These notes report only estimates from a machine-learned model of what the named methods would give, not calculations or measurements. Some random noise has been added.

For TaPt2 on Si(001) with Te on the Si sublattice at the interface (remark: an idealized interface), the surrogate r2SCAN segregation energy is -1.7 eV.
Surrogate r2SCAN | a substitutional Se atom in the interfacial region of V3Ge/SiGe(001) (remark: an idealized interface) | segregation energy per dopant atom | -2.91 eV
For reference, the surrogate HSE06 binding energy for substitutional Nb and a single Mn interstitial on neighbouring sites in germanium (remark: all defects neutral) is 1.9 eV.
Surrogate r2SCAN puts the interfacial segregation energy (energy at the preferred interface site, taking the semiconductor interior as zero) for the B-on-Ge substitution at the junction of Mg and Ge(001) (remark: an idealized interface) at -0.5 eV.
For the work of separation after relaxation of the interface between Cu(001) and rock salt-type VN(110) containing 12.0 Mn atoms per square nanometre (remark: not checked against measurements), surrogate r2SCAN yields 3.3 J/m².
Going by surrogate r2SCAN+rVV10, the relaxed work of adhesion for an interface holding 5.1 atoms of N per square nanometre between Ir(111) and In2O3(0001) (corundum structure) (remark: this method failed a lab check: a work of adhesion's change between two substrates) should be about 0.6 J/m².
At the surrogate r2SCAN level, the segregation energy for an extra N atom between lattice sites at the junction of Hf5Ge3 and Si(001) (remark: an idealized interface) is -2.0 eV.
Based on surrogate r2SCAN+rVV10, the relaxed separation work for the CuAu(101)-on-Co2Si-type Ni2Si(210) interface carrying an amount of H equivalent to 0.89 ML (remark: this method has passed no lab check, and failed one on pairs that react) is estimated at 1.4 J/m2.
Property: defect-defect binding energy; system: one Mo atom in an interstitial position as a nearest neighbour of the Nb_i defect in bulk 2H-WSe2 (remark: all defects neutral); surrogate HSE06 value: 2.0 eV.
The predicted neutral-interstitial binding energy for the Ag interstitial bound to a vacancy decorated with three C on adjacent substitutional sites in silicon, using surrogate HSE06, is about 3.9 eV.
Note on the Li_i defect where TiAl3 (D022) meets Ge(111) (remark: an idealized interface): minimum segregation energy (interface minus semiconductor interior, at the most favourable site) with surrogate r2SCAN is about -0.44 eV.
The entry for the Sr(111)-on-W-ended WC(0001) (tungsten carbide structure) interface carrying Cl at a dose of 6.0e14 cm^-2 (remark: this method has passed no lab check, and failed one on pairs that react) records the surrogate r2SCAN+rVV10 work of separation as 2.1 J/m2.
The surrogate r2SCAN value of the segregation energy for Al at a site normally held by Si at the interface of Si(001) with an overlayer of AuSn (remark: an idealized interface) is about -1.5 eV.
For a substitutional Ag atom paired with Hf on a host lattice site at nearest-neighbour distance in silicon, we find the surrogate HSE06 binding energy (separated minus paired, all defects neutral) to be 0.91 eV.
